compound, method, electron barrier [eV]
Pd(001) on NaCl(001) (rock salt structure), ML-r2SCAN+rVV10 with HSE06 band edges, 2.9